Estimates for ideal, clean interfaces

| Crystal | Functional | Interfacial work of separation [J/m2] |
|---|---|---|
| Pnma YScO3(110) on Fdd2 PtF4(010) | ML-predicted r²SCAN+rVV10 | 2.3 |
| Cmcm SrSn(111) on P63/mmc Sm(0001) | ML-predicted r²SCAN+rVV10 | 1.5 |
| TaO₂ (100)/Fe (110) | ML-predicted r²SCAN+rVV10 | 2.3 |
| Pnma Co2Si(101) on P63/mmc Os(0001) | ML-predicted r²SCAN+rVV10 | 5.3 |